Hg0.375Cd0.625Se/AlSb heterostructure grown on InAs0.1875P0.8125(110)
functional: ML-HSE06+SOC
remark: this method failed a lab check
conduction band offset (second layer relative to the first layer): 1.23 eV

Al0.9375Ga0.0625As/Si0.28125Ge0.65625Sn0.0625 heterostructure grown on ZnSe(110)
functional: ML-HSE06+SOC
remark: this method failed a lab check
conduction band offset (second layer relative to the first layer): -0.07 eV

Al0.875Ga0.125N/In0.125Ga0.875N heterostructure grown on AlN(10−10)
functional: ML-HSE06+SOC
remark: this method failed a lab check
conduction band offset (second layer relative to the first layer): -1.40 eV

GaP/AlAs heterostructure grown on In0.625Al0.375As(001)
functional: ML-HSE06+SOC
remark: this method failed a lab check
conduction band offset (second layer relative to the first layer): 0.29 eV

CdS0.875Se0.125/Al0.9375Ga0.0625As0.5Sb0.5 on InP(001)
functional: ML-HSE06+SOC
remark: this method failed a lab check
conduction band offset (second layer relative to the first layer): 1.04 eV

In0.8125Ga0.1875P/In0.4375Al0.5625As heterostructure grown on In0.375Al0.625As(001)
functional: ML-HSE06+SOC
remark: this method failed a lab check
conduction band offset (second layer relative to the first layer): 0.28 eV

InP/In0.6875Ga0.3125As0.4375P0.5625 heterostructure grown on InAs(110)
functional: ML-HSE06+SOC
remark: this method failed a lab check
conduction band offset (second layer relative to the first layer): -0.21 eV

Al0.5Ga0.5As/Hg0.375Zn0.625Se heterostructure grown on GaAs(001)
functional: ML-HSE06+SOC
remark: this method failed a lab check
conduction band offset (second layer relative to the first layer): -1.10 eV

In0.8125Ga0.1875As/Al0.3125Ga0.6875As0.375Sb0.625 on In0.625Al0.375As(001)
functional: ML-HSE06+SOC
remark: this method failed a lab check
conduction band offset (second layer relative to the first layer): 0.93 eV

In0.125Al0.1875Ga0.6875Sb/In0.75Ga0.25As0.875P0.125 heterostructure grown on GaSb(001)
functional: ML-HSE06+SOC
remark: this method failed a lab check
conduction band offset (second layer relative to the first layer): -0.95 eV

Al0.3125Ga0.6875N/In0.25Al0.125Ga0.625N heterostructure grown on GaN(0001)
functional: ML-HSE06+SOC
remark: this method failed a lab check
conduction band offset (second layer relative to the first layer): -0.88 eV

In0.0625Al0.4375Ga0.5N/Al0.25Ga0.75N heterostructure grown on GaN(0001)
functional: ML-HSE06+SOC
remark: this method failed a lab check
conduction band offset (second layer relative to the first layer): -0.02 eV

In0.25Al0.75N/Al0.1875Ga0.8125N heterostructure grown on In0.1875Ga0.8125N(0001)
functional: ML-HSE06+SOC
remark: this method failed a lab check
conduction band offset (second layer relative to the first layer): 0.01 eV

In0.6875Al0.3125P/AlAs on GaAs(110)
functional: ML-HSE06+SOC
remark: this method failed a lab check
conduction band offset (second layer relative to the first layer): -0.08 eV

In0.25Al0.75P/ZnSe heterostructure grown on GaAs(001)
functional: ML-HSE06+SOC
remark: this method failed a lab check
conduction band offset (second layer relative to the first layer): 0.09 eV

In0.8125Ga0.1875As/Cd0.1875Mg0.8125S0.5625Se0.4375 heterostructure grown on InP(001)
functional: ML-HSE06+SOC
remark: this method failed a lab check
conduction band offset (second layer relative to the first layer): 1.02 eV